# Machine-learning estimates for real and hypothetical materials

When Li5NbO5 (space group P-1, #2) is calculated with ML-r2SCANh (remark: without LO-TO splitting), the top zone-centre optical mode is 821 1/cm.
We ran ML-DFT (r2SCAN) on LaRhS3 (space group Pnma, #62) and found that its electron band mass is 1.0 m_e.
When Ca6Y2ZnPd2 (space group P42/mcm, #132) is calculated with ML-DFT (r2SCAN), the plasma frequency ωp is 2.3 eV.
When neutral Va_Cu in YGa2Cu7Sn2 (space group Pnma, #62) (Cu-rich conditions) is calculated with ML-r2SCAN+rVV10, the formation energy is 0.5 eV.
We ran ML-DFT (r2SCAN) on K2CoCuH6 (space group P-3m1, #164) and found that its effective hole mass is 5 m_e.
When TaFe2Pt8 (space group C2/m, #12) is calculated with ML-DFT (r2SCAN), the plasma frequency ωp is 2.9 eV.
When Zn2AuF5 (space group C2/c) is calculated with ML-r2SCAN0, the electronic contribution to the dielectric constant is 2.6.
We ran ML-DFT (r2SCAN) on Ca4PdAu3 (space group Pmm2, #25) and found that its shear modulus is 23 GPa.
We ran ML-DFT (r2SCAN) on the (112) surface of La2ScRh4Ge3 (space group P-4m2) and found that its E_vac − EF is 3.6 eV.
When Ta2V9Zn3Sn2 (space group P4/nmm, #129) is calculated with ML-DFT (r2SCAN), the ΔEf is -0.1 eV atom⁻¹.
We ran ML-r2SCAN+U, with HSE06's ε∞ on Ni2ZrO4 (space group Fd-3m, #227) and found that its total (electronic + ionic) dielectric constant is 11.
When phosphorus vacancy diffusion in RaCd2P2 (space group P-3m1, #164) (ion charge: -3, path: the easiest) is calculated with ML-r2SCAN+rVV10 on a learned potential's paths, the barrier height for migration is 1.4 eV.
When Ga_Y in YSc3O6 (space group P21/m, #11) is calculated with ML-DD-RSH-CAM (remark: further charges may be stable), the (+1/0) charge transition level above the VBM is 1.4 eV.
We ran ML-r2SCAN on a learned potential's paths on B migration by the interstitial mechanism in Hf3SnB (space group Cmcm) (path: the easiest) and found that its barrier height for migration is 1.2 eV.
When amorphous germanium-silicon-arsenic-tellurium (31 at.% Ge, 32 at.% Si, 14 at.% As and 23 at.% Te) is calculated with ML-r2SCAN+rVV10 (remark: a learned potential made the glass), the mass density is 4.5 g/cm^3.
When TaAl3Ag6Ge3Te16 (space group Pnma, #62) is calculated with ML-DFT (r2SCAN), the shear modulus is 13 GPa.
We ran ML-DFT (r2SCAN) on Ba8V9Zn3In4(102) surface (space group Fmmm, #69) and found that its E_vac − EF is 2.7 eV.
When amorphous La25.4Mg10.2Si5.3O59 is calculated with ML-r2SCAN with HSE06's shift (remark: a learned potential made the glass; this method failed a lab check), the predicted E_Tauc is 5.3 eV.
We ran ML-r2SCAN+rVV10 on ScBO3(10-14) covered by cubic GeTe(111) (remark: this method failed a lab check) and found that its ideal work of separation is 0.4 J/m2.
We ran ML-hybrid DFT (HSE06) on the (103) surface of Ba8P5H (space group I-4) (from the bulk band edges) and found that its IP is 2.9 eV.
We ran ML-r2SCAN and HSE06 on AgPtF6 (space group P-1, #2) and found that its total (electronic + ionic) dielectric constant is 6.2.
We ran ML-DFT (r2SCAN) on the InAlAs2(110)/MgY interface and found that its γ_int is -1.7 J/m2.
We ran ML-DFT (r2SCAN) on Cs6VF12(10-14) surface (space group R-3, #148) and found that its E_vac − EF is 5.7 eV.
We ran ML-DFT (r2SCAN) on amorphous iron-hafnium-boron (68 at.% Fe, 5 at.% Hf and 27 at.% B) (remark: a learned potential made the glass; the modulus is about 15% above a fully relaxed glass's) and found that its E-modulus is 187 GPa.
When the InP(110)/Pd3Pb interface is calculated with ML-DFT (r2SCAN), the γ_int is 0.1 J/m2.
We ran ML-DFT (r2SCAN) on Au4MoO4 (space group P21/c, #14) and found that its predicted band gap is 0.0 eV.
When DyZnTl(10-12) surface (space group P63/mmc, #194) is calculated with ML-DFT (r2SCAN), the surface formation energy is 1.0 J/m2.
When Al7As5Se3 (space group R3m, #160) is calculated with ML-hybrid DFT (HSE06), the predicted band gap is 2.1 eV.
When the KNb0.75Sb0.25O3/Sr0.5Pb0.5HfO3 heterojunction, strained to PbTiO3 (001) is calculated with an ML model of a dielectric-dependent hybrid+SOC (remark: this method failed a lab check), the VBO (KNb0.75Sb0.25O3 − Sr0.5Pb0.5HfO3) is -1.2 eV.
When AgCdAlS3 (space group P-1) is calculated with ML-r2SCAN+rVV10, the predicted band gap is 1.8 eV.
When a neutral Pd vacancy in BaPd2Ga (space group Pnma) (Pd-rich) is calculated with ML-DFT (r2SCAN), the formation energy is 1.2 eV.
When ScAgP2Te6 in bilayer form is calculated with ML-r2SCAN+rVV10 (remark: this method failed a lab check), the W_sep is 0.28 J/m2.